| Formula | Space group | System | Theory | Remark | Result |
|---|---|---|---|---|---|
| SiB4P | No. 12 | - | ML-r²SCAN | - | bulk elastic modulus 169 GPa |
| C6H4Au2As2SeBr6 | No. 15 | selenium-on-bromine antisite defect (Se_Br) | an ML model of the study of a defect (r²SCAN+rVV10, against HSE06's band edges) | further charges may be stable | ΔE_f of the defect at midgap under optimal growth conditions for its formation 0.9 eV |